Estimated by a model fitted to DFT

Q: What does ML-estimated r2SCAN+rVV10 give for cubic LaSb (100) on a cubic ZrMo2 (111) substrate?
A: The work of separation is 2.4 J/m².

Q: What does ML-estimated r2SCAN+rVV10 give for cubic YSe (100) on a tetragonal WSi2 (001) substrate?
A: The work of separation is 1.9 J/m².

Q: What does ML-estimated r2SCAN+rVV10 give for orthorhombic AuSn4 (010) on a cubic LiZn (100) substrate?
A: The work of separation is 1.6 J/m².

Q: What does ML-estimated r2SCAN+rVV10 give for cubic Ir (111) on a L12 ThRh3 (100) substrate?
A: The work of separation is 4.7 J/m².

Task: estimate the ML-estimated r2SCAN+rVV10 result for I4/mmm VNi3(001) on Cmc21 Bi2SiO5(100) (remark: this method failed a lab check: work of separation).
Answer: work of separation 3.1 J/m²

Task: estimate the ML-estimated r2SCAN+rVV10 result for orthorhombic NbB (010) on a face-centered cubic Au (111) substrate.
Answer: work of separation 3.6 J/m²

Q: What does ML-estimated r2SCAN+rVV10 give for hexagonal Y5Ge3 (0001) on a MgCu2-type YNi2 (111) substrate?
A: The work of separation is 3.3 J/m².

Q: What does ML-estimated r2SCAN+rVV10 give for P42/mmc PtS(101) on F-43m CdS(110)?
A: The work of separation is 0.9 J/m².

Q: What does ML-estimated r2SCAN+rVV10 give for orthorhombic Ca3VN3 (100) on a monoclinic TaON (100) substrate?
A: The work of separation is 1.4 J/m².

Q: What does ML-estimated r2SCAN+rVV10 give for hexagonal MgB2 (10-11) on a trigonal CaCd2Sb2 (01-11) substrate (remark: this method failed a lab check: work of separation)?
A: The work of separation is 1.2 J/m².

Q: What does ML-estimated r2SCAN+rVV10 give for cubic GaAs (110) on a rhombohedral Bi2Se3 (0001) substrate?
A: The work of separation is 0.2 J/m².

Task: estimate the ML-estimated r2SCAN+rVV10 result for orthorhombic ScSi (010) on a MgCu2-type HfMo2 (110) substrate.
Answer: work of separation 3.1 J/m²

Q: What does ML-estimated r2SCAN+rVV10 give for trigonal SiTe2 (0001) on a cubic LaB6 (111) substrate?
A: The work of separation is 0.8 J/m².

Task: estimate the ML-estimated r2SCAN+rVV10 result for rhombohedral Ni3Se2 (10-11) on an orthorhombic OsP2 (101) substrate (remark: this method failed a lab check: work of separation).
Answer: work of separation 2.2 J/m²

Task: estimate the ML-estimated r2SCAN+rVV10 result for cubic YPd3 (111) on a tetragonal TaRu (101) substrate.
Answer: work of separation 3.7 J/m²

Q: What does ML-estimated r2SCAN+rVV10 give for P63/mmc Sr(10-11) on I-42d MgGeAs2(110) (remark: this method failed a lab check: work of separation)?
A: The work of separation is 1.7 J/m².